Calculated results with some random noise added

The complex formed by yttrium at the tin position and a hydrogen interstitial defect (Y$_\text{Sn}$–H$_\text{i}$) in tetragonal SnO was studied in approximate hybrid DFT (HSE06), where its E$_b$ for Y$_\text{Sn}^{+}$ + H$_\text{i}^{+}$ + 2 e⁻ -> (Y$_\text{Sn}$-H$_\text{i}$)$^{0}$ (positive if bound) equals 1.46 eV.

Cl on S's site next to a vacancy of S in 2H-MoS2 in P63/mmc was studied in approximate hybrid DFT (HSE06), where its E$_b$ for Cl$_\text{S}^{+}$ + Va$_\text{S}^{-}$ -> (Cl$_\text{S}$-Va$_\text{S}$)$^{0}$ (positive if bound) equals 0.67 eV.

The complex formed by boron at the silicon position and oxygen at the carbon position (B$_\text{Si}$–O$_\text{C}$) in 4H-SiC was studied in approximate hybrid DFT (HSE06), where its E$_b$ for p-type limit, E$_F$ = E$_v$ (positive if bound) equals 2.27 eV.

Within approximate hybrid DFT (HSE06), the complex formed by cadmium at the gallium position and phosphorus at the nitrogen position (Cd$_\text{Ga}$–P$_\text{N}$) in wurtzite GaN (remark: Cd_Ga–P_N can rearrange into a lower defect) is found to have an E$_b$ for Cd$_\text{Ga}^{-}$ + P$_\text{N}^{0}$ -> (Cd$_\text{Ga}$-P$_\text{N}$)$^{-}$ (positive if bound) of 0.07 eV.

Within approximate hybrid DFT (HSE06), the complex formed by a tellurium substitutional and a tellurium substitutional (Te$_\text{Si}$–Te$_\text{Si}$) in diamond cubic Si is found to have an E$_b$ for neutral defects (positive if bound) of 1.51 eV.

Ge on Al's site next to a vacancy of Al in α-Al2O3 in R-3c was studied in approximate hybrid DFT (HSE06) (remark: Ge_Al–v_Al can rearrange into a lower defect; v_Al can rearrange into a lower defect), where its E$_b$ for Ge$_\text{Al}^{+}$ + Va$_\text{Al}^{2-}$ -> (Ge$_\text{Al}$-Va$_\text{Al}$)$^{-}$ (positive if bound) equals 1.05 eV.

The complex formed by gallium at the magnesium position and a hydrogen interstitial defect (Ga$_\text{Mg}$–H$_\text{i}$) in B1 MgO was studied in approximate hybrid DFT (HSE06), where its E$_b$ for p-type limit, E$_F$ = E$_v$ (positive if bound) equals -0.81 eV.

Within approximate hybrid DFT (HSE06), N on S's site next to a vacancy of W in 2H-WS2 in P63/mmc (remark: N_S–v_W(-3) may not be converged) is found to have an E$_b$ for N$_\text{S}^{-}$ + Va$_\text{W}^{2-}$ -> (N$_\text{S}$-Va$_\text{W}$)$^{3-}$ (positive if bound) of -1 eV.

Within approximate hybrid DFT (HSE06), Ti on Al's site next to interstitial H in wurtzite AlN in P63mc is found to have an E$_b$ for Ti$_\text{Al}^{-}$ + H$_\text{i}^{-}$ -> (Ti$_\text{Al}$-H$_\text{i}$)$^{2-}$ (positive if bound) of -0.28 eV.

Within approximate hybrid DFT (HSE06), La on Hf's site next to N on O's site in HfO2 in Pca21 (remark: La_Hf–N_O(+4) has rearranged away from the named sites; La_Hf–N_O(+4) may not be converged; the host may rearrange around N_O(+5); N_O(+5) may not be converged) is found to have an E$_b$ for La$_\text{Hf}^{-}$ + N$_\text{O}^{5+}$ -> (La$_\text{Hf}$-N$_\text{O}$)$^{4+}$ (positive if bound) of 1.31 eV.

The complex formed by scandium at the hafnium position and scandium at the hafnium position (Sc$_\text{Hf}$–Sc$_\text{Hf}$) in hafnium zirconium oxide (HfZrO$_4$) in Pc, No. 7 (ordered mixed crystal) was studied in approximate hybrid DFT (HSE06), where its E$_b$ for neutral defects (positive if bound) equals 1.01 eV.

Within approximate hybrid DFT (HSE06), Al on C's site next to Sn on C's site in C in Fd-3m is found to have an E$_b$ for neutral defects (positive if bound) of 0.35 eV.

Within approximate hybrid DFT (HSE06), the complex formed by magnesium at the silicon position and a potassium interstitial defect (Mg$_\text{Si}$–K$_\text{i}$) in quartz (SiO$_2$) in P3$_2$21, No. 154 is found to have an E$_b$ for E$_F$ = E$_v$ + E$_g$/2 (positive if bound) of 2.8 eV.

Within approximate hybrid DFT (HSE06), the complex formed by aluminum at the lanthanum position and hafnium at the lanthanum position (Al$_\text{La}$–Hf$_\text{La}$) in hexagonal La$_2$O$_3$ in P-3m1, No. 164 is found to have an E$_b$ for Al$_\text{La}^{0}$ + Hf$_\text{La}^{+}$ -> (Al$_\text{La}$-Hf$_\text{La}$)$^{+}$ (positive if bound) of 0.26 eV.

Within approximate hybrid DFT (HSE06), Ag on Zn's site next to Li on Zn's site in wurtzite ZnO in P63mc (remark: Li_Zn probably holds its hole too weakly here) is found to have an E$_b$ for Ag$_\text{Zn}^{0}$ + Li$_\text{Zn}^{-}$ -> (Ag$_\text{Zn}$-Li$_\text{Zn}$)$^{-}$ (positive if bound) of 0.51 eV.

Within approximate hybrid DFT (HSE06), a sulfur-vacancy complex (S$_\text{Ge}$–Va$_\text{Ge}$) in diamond-cubic Ge is found to have an E$_b$ for S$_\text{Ge}^{0}$ + Va$_\text{Ge}^{2-}$ -> (S$_\text{Ge}$-Va$_\text{Ge}$)$^{2-}$ (positive if bound) of 2.82 eV.

The complex formed by nitrogen at the oxygen position and a vacant oxygen site (N$_\text{O}$–Va$_\text{O}$) in rhombohedral perovskite LaAlO$_3$ was studied in approximate hybrid DFT (HSE06), where its E$_b$ for N$_\text{O}^{-}$ + Va$_\text{O}^{0}$ -> (N$_\text{O}$-Va$_\text{O}$)$^{-}$ (positive if bound) equals 0.6 eV.

The complex formed by an arsenic-on-boron antisite defect and a hydrogen interstitial defect (As$_\text{B}$–H$_\text{i}$) in cubic BAs in F-43m, No. 216 was studied in approximate hybrid DFT (HSE06), where its E$_b$ for neutral defects (positive if bound) equals 1.5 eV.

Within approximate hybrid DFT (HSE06), the complex formed by oxygen at the nitrogen position and a vacant nitrogen site (O$_\text{N}$–Va$_\text{N}$) in c-BN (remark: O_N–v_N can rearrange into a lower defect; v_N can rearrange into a lower defect) is found to have an E$_b$ for O$_\text{N}^{+}$ + Va$_\text{N}^{+}$ -> (O$_\text{N}$-Va$_\text{N}$)$^{2+}$ (positive if bound) of -0.8 eV.

Within approximate hybrid DFT (HSE06), the complex formed by beryllium at the gallium position and beryllium at the gallium position (Be$_\text{Ga}$–Be$_\text{Ga}$) in monoclinic Ga$_2$O$_3$ (remark: the host may rearrange around Be_Ga–Be_Ga(+1)) is found to have an E$_b$ for Be$_\text{Ga}^{0}$ + Be$_\text{Ga}^{+}$ -> (Be$_\text{Ga}$-Be$_\text{Ga}$)$^{+}$ (positive if bound) of 0.36 eV.

The complex formed by indium at the cadmium position and a vacant tellurium site (In$_\text{Cd}$–Va$_\text{Te}$) in sphalerite-type CdTe was studied in approximate hybrid DFT (HSE06), where its E$_b$ for In$_\text{Cd}^{+}$ + Va$_\text{Te}^{2+}$ -> (In$_\text{Cd}$-Va$_\text{Te}$)$^{3+}$ (positive if bound) equals -1.06 eV.

The complex formed by carbon at the oxygen position and zinc at the indium position (C$_\text{O}$–Zn$_\text{In}$) in cubic In$_2$O$_3$ was studied in approximate hybrid DFT (HSE06) (remark: C_O–Zn_In(+5) may not be converged; C_O(+6) may not be converged), where its E$_b$ for E$_F$ = E$_v$ + E$_g$/2 (positive if bound) equals 3.84 eV.

The complex formed by a nitrogen-on-oxygen antisite defect and a vacant oxygen site (N$_\text{O}$–Va$_\text{O}$) in N2 O1 Si2 in Cmc2$_1$, No. 36 was studied in approximate hybrid DFT (HSE06), where its E$_b$ for neutral defects (positive if bound) equals -0.15 eV.

The complex formed by zinc at the tin position and a hydrogen interstitial defect (Zn$_\text{Sn}$–H$_\text{i}$) in rutile SnO$_2$ was studied in approximate hybrid DFT (HSE06), where its E$_b$ for Zn$_\text{Sn}^{2-}$ + H$_\text{i}^{+}$ -> (Zn$_\text{Sn}$-H$_\text{i}$)$^{-}$ (positive if bound) equals 1.26 eV.

P on Ge's site next to Sn on Ge's site in zinc-blende SiGe in F-43m (an ordered alloy) was studied in approximate hybrid DFT (HSE06) (remark: P_Ge–Sn_Ge(+1) can rearrange into a lower defect; Sn_Ge(0) can rearrange into a lower defect), where its E$_b$ for P$_\text{Ge}^{+}$ + Sn$_\text{Ge}^{0}$ -> (P$_\text{Ge}$-Sn$_\text{Ge}$)$^{+}$ (positive if bound) equals 0.56 eV.

The complex formed by cadmium at the gallium position and tellurium at the phosphorus position (Cd$_\text{Ga}$–Te$_\text{P}$) in cubic GaP was studied in approximate hybrid DFT (HSE06), where its E$_b$ for neutral defects (positive if bound) equals 2.59 eV.

Within approximate hybrid DFT (HSE06), In on Zn's site next to interstitial H in zinc-blende ZnSe in F-43m is found to have an E$_b$ for p-type limit, E$_F$ = E$_v$ (positive if bound) of -0.72 eV.

Within approximate hybrid DFT (HSE06), a calcium divacancy (Va$_\text{Ca}$–Va$_\text{Ca}$) in calcium fluoride (CaF$_2$) in Fm-3m, No. 225 (remark: v_Ca–v_Ca(-4) may not be converged) is found to have an E$_b$ for E$_F$ = E$_v$ + E$_g$/2 (positive if bound) of -1.93 eV.

Within approximate hybrid DFT (HSE06), the complex formed by aluminum at the yttrium position and fluorine at the oxygen position (Al$_\text{Y}$–F$_\text{O}$) in C-type Y$_2$O$_3$ is found to have an E$_b$ for Al$_\text{Y}^{0}$ + F$_\text{O}^{-}$ -> (Al$_\text{Y}$-F$_\text{O}$)$^{-}$ (positive if bound) of 0.82 eV.